compound & space group & functional & remark & highest Γ-point phonon frequency [1/cm] \\
\hline
ZnGa₂S₄ & C2, no. 5 & ML-DFT (r2SCAN) & without LO-TO splitting & 378 \\
NiTiTeO₆ & P312, no. 149 & ML-DFT (r2SCAN) & without LO-TO splitting & 717 \\
Co3Si3Ag2P3Ru & C2/m & ML-r²SCAN+rVV10 & without LO-TO splitting & 489 \\
NiC₄ & Pnnm, no. 58 & ML-DFT (r2SCAN) & without LO-TO splitting & 1596 \\
PtPdRuO₄ & P2/c, no. 13 & ML-DFT (r2SCAN) & without LO-TO splitting & 671 \\
Sr3Sc2MoO9 & C2/m & ML-DFT (r2SCAN) & without LO-TO splitting & 852 \\
CaAgTiMoO₆ & R3, no. 146 & ML-hybrid DFT (HSE06) & without LO-TO splitting & 835 \\
Sb₂Si₂O₇ & Fdd2, no. 43 & ML-DFT (r2SCAN) & without LO-TO splitting & 1092 \\
ErRhO₃ & Pnma, no. 62 & ML-r²SCAN+U & without LO-TO splitting & 636 \\
Pb₂OF₂ & P4₂/nmc, no. 137 & ML-DFT (r2SCAN) & without LO-TO splitting & 468 \\
HgCdSn₂P₄ & I-4, no. 82 & ML-HSEsol & without LO-TO splitting & 360 \\
C₁₀H₈I₂N₂Zn & C2/c, no. 15 & ML-DFT (r2SCAN) & without LO-TO splitting & 3155 \\
Cu₃Ge₂Si₃P₆ & I-43m, no. 217 & ML-DFT (r2SCAN) & without LO-TO splitting & 484 \\
Mg₃B₂N₄ & P1, no. 1 & ML-DFT (r2SCAN) & without LO-TO splitting & 1715 \\
MgNi2O4 & P2/c & ML-r²SCAN+U & without LO-TO splitting & 673 \\
Nd₃CuGeS₇ & P6₃, no. 173 & ML-DFT (r2SCAN) & without LO-TO splitting & 424 \\